Estimated by a model fitted to DFT

ML-estimated HSE06 run on monoclinic HfO2, Fe at a site normally held by Hf with the Nb-on-Hf substitution as its nearest neighbour (remark: shallow levels aren't counted) finished: transition level above valence band (0/-1) = 3.05 eV